Learned estimates of DFT results for possibly hypothetical materials

Within ML-r2SCAN+rVV10 with HSE06 band edges, the rhombohedral CaCN₂(011̄2)/cubic ZnGa₂O₄(100) interface, coincidence cell 2 is found to have a VBO (film relative to the substrate) of 2.1 eV.